Predictions of a model fitted to DFT for materials that may not exist

GaAs₁₋ₓSbₓ (x = 0.3125)/In₀.₃₁₂₅Al₀.₁₈₇₅Ga₀.₅P heterojunction (substrate: Al₀.₈₁₂₅Ga₀.₁₈₇₅As(110)) by ML-HSE06 with spin–orbit coupling (remark: this method failed a lab check) => electron barrier from the first layer into the second 0.23 eV
Ge/AlAs₀.₁₂₅P₀.₆₈₇₅Sb₀.₁₈₇₅ heterojunction (substrate: Si(110)) by ML-HSE06 with spin–orbit coupling (remark: this method failed a lab check) => electron barrier from the first layer into the second -0.28 eV
Cd₀.₈₁₂₅Mg₀.₁₈₇₅S₀.₈₁₂₅Te₀.₁₈₇₅/InₓAl₁₋ₓP (x = 0.5625) heterojunction (substrate: In₀.₈₅Ga₀.₁₅As(110)) by ML-HSE06 with spin–orbit coupling (remark: this method failed a lab check) => electron barrier from the first layer into the second 0.34 eV
ZnO/InₓGa₁₋ₓN (x = 0.125) heterojunction (substrate: GaN(101̄0)) by ML-HSE06 with spin–orbit coupling (remark: this method failed a lab check) => electron barrier from the first layer into the second 0.02 eV
In0.375Ga0.625As/Zn0.4375Cd0.0625Mg0.5Se on InP(001) by ML-HSE06 with spin–orbit coupling (remark: this method failed a lab check) => electron barrier from the first layer into the second 0.75 eV
AlₓGa₁₋ₓAs (x = 0.8125)/Al₀.₅Ga₀.₅As₀.₄₃₇₅Sb₀.₅₆₂₅ heterojunction (substrate: GaAs(001)) by ML-HSE06 with spin–orbit coupling (remark: this method failed a lab check) => electron barrier from the first layer into the second 0.05 eV
InₓGa₁₋ₓAs (x = 0.75)/InₓAl₁₋ₓAs (x = 0.4375) heterojunction (substrate: InP(001)) by ML-HSE06 with spin–orbit coupling (remark: this method failed a lab check) => electron barrier from the first layer into the second 0.73 eV
GaAs0.9375P0.0625/Al0.0625Ga0.9375As on GaAs(110) by ML-HSE06 with spin–orbit coupling (remark: this method failed a lab check) => electron barrier from the first layer into the second 0.02 eV
CdS₀.₃₇₅Se₀.₅₆₂₅Te₀.₀₆₂₅/CdS₁₋ₓTeₓ (x = 0.375) heterojunction (substrate: GaSb(001)) by ML-HSE06 with spin–orbit coupling (remark: this method failed a lab check) => electron barrier from the first layer into the second 0.16 eV
AlP₁₋ₓSbₓ (x = 0.625)/AlₓGa₁₋ₓSb (x = 0.875) heterojunction (substrate: GaAs(001)) by ML-HSE06 with spin–orbit coupling (remark: this method failed a lab check) => electron barrier from the first layer into the second 0.05 eV
CdS₁₋ₓTeₓ (x = 0.75)/CdₓMg₁₋ₓTe (x = 0.75) heterojunction (substrate: CdS₀.₂₅Te₀.₇₅(001)) by ML-HSE06 with spin–orbit coupling (remark: this method failed a lab check) => electron barrier from the first layer into the second 0.51 eV
InP/AlAs₁₋ₓSbₓ (x = 0.75) heterojunction (substrate: InP(001)) by ML-HSE06 with spin–orbit coupling (remark: this method failed a lab check) => electron barrier from the first layer into the second 0.60 eV
GaSb/ZnₓCd₁₋ₓSe (x = 0.0625) heterojunction (substrate: ZnTe(001)) by ML-HSE06 with spin–orbit coupling (remark: this method failed a lab check) => electron barrier from the first layer into the second -0.68 eV
InₓAl₁₋ₓAs (x = 0.75)/In₀.₂₅Al₀.₇₅As₀.₂₅Sb₀.₇₅ heterojunction (substrate: GaSb(001)) by ML-HSE06 with spin–orbit coupling (remark: this method failed a lab check) => electron barrier from the first layer into the second 1.06 eV
Si0.84375Ge0.0625Sn0.09375/Si on Si0.71875Ge0.28125(001) by ML-HSE06 with spin–orbit coupling (remark: this method failed a lab check) => electron barrier from the first layer into the second -0.17 eV
Al0.5625Ga0.4375As0.4375P0.5625/In0.125Al0.4375Ga0.4375As on GaAs(001) by ML-HSE06 with spin–orbit coupling (remark: this method failed a lab check) => electron barrier from the first layer into the second 0.22 eV
In0.125Al0.0625Ga0.8125As0.75Sb0.25/In0.375Ga0.625As on InP(001) by ML-HSE06 with spin–orbit coupling (remark: this method failed a lab check) => electron barrier from the first layer into the second -0.26 eV
In₀.₂₅Ga₀.₇₅As₀.₆₈₇₅Sb₀.₃₁₂₅/InP heterojunction (substrate: InAs(001)) by ML-HSE06 with spin–orbit coupling (remark: this method failed a lab check) => electron barrier from the first layer into the second 0.23 eV
GaAs/GaAs₁₋ₓPₓ (x = 0.1875) heterojunction (substrate: GaP(001)) by ML-HSE06 with spin–orbit coupling (remark: this method failed a lab check) => electron barrier from the first layer into the second 0.06 eV
Si₁₋ₓSnₓ (x = 0.03125)/ZnₓCd₁₋ₓSe (x = 0.8125) heterojunction (substrate: Si₀.₇₅Ge₀.₂₅(001)) by ML-HSE06 with spin–orbit coupling (remark: this method failed a lab check) => electron barrier from the first layer into the second 0.19 eV
Si₁₋ₓGeₓ (x = 0.5625)/Si₁₋ₓGeₓ (x = 0.5) heterojunction (substrate: AlP₀.₈₁₂₅Sb₀.₁₈₇₅(001)) by ML-HSE06 with spin–orbit coupling (remark: this method failed a lab check) => electron barrier from the first layer into the second -0.05 eV
GaAs0.625P0.375/Al0.9375Ga0.0625As on GaAs(110) by ML-HSE06 with spin–orbit coupling (remark: this method failed a lab check) => electron barrier from the first layer into the second 0.00 eV
GaAs0.75P0.25/In0.5Ga0.5P on Si0.40625Ge0.59375(110) by ML-HSE06 with spin–orbit coupling (remark: this method failed a lab check) => electron barrier from the first layer into the second -0.01 eV
InAs/In₀.₈₁₂₅Al₀.₁₈₇₅As₀.₉₃₇₅P₀.₀₆₂₅ heterojunction (substrate: InSb(001)) by ML-HSE06 with spin–orbit coupling (remark: this method failed a lab check) => electron barrier from the first layer into the second 0.23 eV